Pd3Au2In8 in Cmmm, (001) surface | an ML model of the study of adsorption in HSE06 (starting from r2SCAN+rVV10's structures) | HSE06 adsorption energy of O: 1.4 eV
barium germanide Ba2Ge in Pnma, point defect Li_i | ML-r2SCAN with HSE06 band edges (remark: further charges may be stable) | ε(1+/0) − Ev: 0.3 eV
Mg0.25Cd0.75Se/CdTe0.5S0.5 heterojunction, coherently strained to (001)-oriented ZnTe | ML-HSE06 with spin–orbit coupling (remark: this method failed a lab check) | ΔEc (CdS0.5Te0.5 relative to Cd0.75Mg0.25Se): 0.0 eV
bismuth sulfide Bi3S2 in R-3m, (01-18) surface | ML-r2SCAN | surface energy γ: 0.2 J/m2
copper zinc germanium selenide (001)/zinc selenide (110) | ML-r2SCAN+rVV10 with HSE06 band edges | ΔEv (Cu2ZnGeSe4 relative to ZnSe): 1.3 eV
(010)-oriented intermetallic TiV5In4 surface in Cmmm | ML-r2SCAN | work function: 4.3 eV
Al0.8125Ga0.1875As0.5P0.5/gallium arsenide heterojunction, coherently strained to (001)-oriented ZnSe | ML-HSE06 with spin–orbit coupling (remark: this method failed a lab check) | ΔEv (Al0.8125Ga0.1875As0.5P0.5 relative to GaAs): -0.7 eV
ThScPTe in R3m | ML-r2SCAN | estimated bandgap energy: 0.0 eV